Estimates for ideal, clean interfaces

ML-r2SCAN+rVV10 run on Nb6C5(021)/TiC(100) stack finished: ideal work of separation (W_sep) = 2.6 J m-2
ML-r2SCAN+rVV10 run on Ta2Ni(110)/BaNiO3(10-10) stack (remark: this method failed a lab check: work of separation) finished: ideal work of separation (W_sep) = 3.9 J m-2
ML-r2SCAN+rVV10 run on P4/mbm Ta3B2(111) on Pm-3m YPt3(110) finished: ideal work of separation (W_sep) = 5.2 J m-2
ML-r2SCAN+rVV10 run on TaSb2(10-1)/LaGa2(0001) stack finished: ideal work of separation (W_sep) = 2.2 J m-2
ML-r2SCAN+rVV10 run on InTe(100)/Y2BiO2(001) stack finished: ideal work of separation (W_sep) = 2 J m-2
ML-r2SCAN+rVV10 run on NbPd3(001)/Zr2Ni(110) stack finished: ideal work of separation (W_sep) = 4.1 J m-2
ML-r2SCAN+rVV10 run on ZrC(100)/Y6WO12(01-12) stack (remark: this method failed a lab check: work of separation) finished: ideal work of separation (W_sep) = 1.3 J m-2
ML-r2SCAN+rVV10 run on cubic CuI(110)/CdSiAs2(101) stack finished: ideal work of separation (W_sep) = 0.4 J m-2
ML-r2SCAN+rVV10 run on LaCu2(10-11)/LaRhO3(001) stack (remark: this method failed a lab check: work of separation) finished: ideal work of separation (W_sep) = 3 J m-2
ML-r2SCAN+rVV10 run on Ac2O3(01-11)/RbNdO2(0001) stack finished: ideal work of separation (W_sep) = 0.2 J m-2
ML-r2SCAN+rVV10 run on Ni2B(101)/CaMoO4(101) stack (remark: this method failed a lab check: work of separation) finished: ideal work of separation (W_sep) = 1.1 J m-2
ML-r2SCAN+rVV10 run on Be(10-10)/MgF2(100) stack (remark: this method failed a lab check: work of separation) finished: ideal work of separation (W_sep) = 0.6 J m-2